These calculated values have been blurred a little, so none is exact

When Zr on Hf's site next to interstitial O in monoclinic HfO2 is calculated with approximate HSE06, the pair binding energy (Zr_Hf(0) + O_i(0) → Zr_Hf–O_i(0)) is 0.11 eV.